Estimates for ideal, clean interfaces

ML-r2SCAN+rVV10 predicts that BaS (100) covered by ZnGa2S4 (100) has an ideal work of separation (W_sep) of 0.32 J m⁻².
ML-r2SCAN+rVV10 gives Ag(111) on Y2SiO5(001) (X2 oxyorthosilicate structure) (remark: this method failed a lab check: a work of adhesion's change between two substrates) a separation work of 0.74 J m⁻².
ML-r2SCAN+rVV10 gives Mn2Au (110) covered by Fe (100) an ideal work of separation (W_sep) of 3.22 J m⁻².
ML-r2SCAN+rVV10 predicts that ZnGa2Te4 (100) covered by LaNi2 (100) (remark: this method failed a lab check: work of separation) has an ideal work of separation (W_sep) of 2.01 J m⁻².
ML-r2SCAN+rVV10 gives R-3m Y2C(10-14) on Pm-3m HoTl(100) an ideal work of separation (W_sep) of 2.23 J m⁻².
ML-r2SCAN+rVV10 predicts that Au (110) covered by MoB (001) has an ideal work of separation (W_sep) of 2.58 J m⁻².
ML-r2SCAN+rVV10 gives Fm-3m Pt(100) on P-1 Nb2Se9(010) (remark: this method failed a lab check: work of separation) an ideal work of separation (W_sep) of 2.28 J m⁻².
ML-r2SCAN+rVV10 gives ZnTiO3 (0001) covered by SmRh (100) (remark: this method failed a lab check: work of separation) an ideal work of separation (W_sep) of 2.47 J m⁻².